1. Zn6Sr2BaAs6 (Cm): ML-r²SCAN shifted to the HSE06 gap estimated E_onset − Eg 0.547 eV
2. CaPaBr6 (C2/m): ML-r²SCAN+rVV10 shifted to the HSE06 gap estimated E_onset − Eg 1.157 eV
3. BiSrO2I (Pnma): ML-r²SCAN+rVV10 shifted to the HSE06 gap estimated E_onset − Eg 0.275 eV
4. HgLiGeSe3 (P2_1/c): ML-r²SCAN+rVV10 shifted to the HSE06 gap estimated E_onset − Eg 0.190 eV
5. YBa3SbSO10 (P-42m): ML-r²SCAN shifted to the HSE06 gap estimated E_onset − Eg 0.714 eV
6. VRb2TeN2 (C2/m): ML-r²SCAN+rVV10 shifted to the HSE06 gap estimated E_onset − Eg 0.233 eV
7. Sn2Ge2BrClF6 (P1): ML-r²SCAN+rVV10 shifted to the HSE06 gap estimated E_onset − Eg 0.139 eV
8. Mo20H18CdN2O10 (P-1): ML-r²SCAN+rVV10 shifted to the HSE06 gap estimated E_onset − Eg 0.135 eV
9. CaMn3O7 (R-3): ML-r²SCAN+U shifted to the HSE06 gap estimated E_onset − Eg 0.134 eV
10. ScYO3 (P4_332): ML-r²SCAN shifted to the HSE06 gap estimated E_onset − Eg 0.117 eV
11. SnBa2F8 (Cm): ML-r²SCAN shifted to the HSE06 gap estimated E_onset − Eg 0.239 eV
12. Be2Si5N8 (Cc): ML-r²SCAN shifted to the HSE06 gap estimated E_onset − Eg 0.630 eV